Machine-learning estimates, not calculations

1. zinc-blende ZnS (F-43m), N on S's site next to Si on S's site: ML-HSE06 hybrid DFT (remark: shallow levels aren't counted) E(+/-) - E_VBM 1.12 eV
2. 4H-silicon carbide (P6₃mc), Mg_Si-B_Si: estimated HSE06 hybrid DFT (remark: shallow levels aren't counted) E(+/0) - E_VBM 0.13 eV
3. IGZO (P2/m), Oᵢ-Lu_Zn, ordered arrangement of the alloy atoms: estimated HSE06 hybrid DFT (remark: shallow levels aren't counted) E(+/-) - E_VBM 2.11 eV
4. HfZrO4 (Pc), La on Zr's site next to Si on Zr's site, an ordered alloy: estimated HSE06 hybrid DFT (remark: shallow levels aren't counted) E(2+/+) - E_VBM 0.44 eV
5. m-hafnia, Niᵢ-K_Hf: ML-predicted HSE06 hybrid DFT (remark: shallow levels aren't counted) E(2-/3-) - E_VBM 4.02 eV
6. α-quartz silicon dioxide, Crᵢ-Ge_Si: ML-HSE06 hybrid DFT (remark: shallow levels aren't counted) E(-/2-) - E_VBM 7.37 eV
7. gallium(III) nitride, Nᵢ-Se_N: ML-predicted HSE06 hybrid DFT (remark: shallow levels aren't counted) E(2+/+) - E_VBM 0.95 eV
8. α-aluminum oxide (R3̄c), Nb_Al-C_O: ML-estimated HSE06 hybrid DFT (remark: shallow levels aren't counted) E(4+/2+) - E_VBM 2.08 eV
9. 2H-WSe2 (P63/mmc), Sc on W's site next to interstitial Cl: ML-estimated HSE06 hybrid DFT (remark: shallow levels aren't counted) E(+/0) - E_VBM 0.04 eV
10. aluminum nitride, Hᵢ-Cᵢ: estimated HSE06 hybrid DFT (remark: shallow levels aren't counted) E(0/-) - E_VBM 3.31 eV
11. CuAu-I ordered InGaAs2 (P-4m2), Se on As's site next to a vacancy of Ga, an ordered alloy: surrogate HSE06 hybrid DFT (remark: shallow levels aren't counted) E(0/-) - E_VBM 0.08 eV
12. β-Ga2O3 (C2/m), N on O's site next to Y on Ga's site: ML-estimated HSE06 hybrid DFT (remark: shallow levels aren't counted) E(0/-) - E_VBM 2.39 eV